Task: estimate the ML-r²SCAN result for monoclinic Li2AsPt [P21/c, monoclinic].
Answer: bulk modulus 68 GPa

Q: What does ML-r2SCAN+rVV10 give for CuScSnTe2Se [Cmcm]?
A: The bulk modulus is 53 GPa.

Q: What does ML-r2SCAN+rVV10 give for rhombohedral MgGa3As3Te [R3m, rhombohedral]?
A: The bulk modulus is 61 GPa.

Q: What does ML-r²SCAN give for orthorhombic Zr7Al3Co2Si15Ni7 [Immm, orthorhombic]?
A: The bulk modulus is 167 GPa.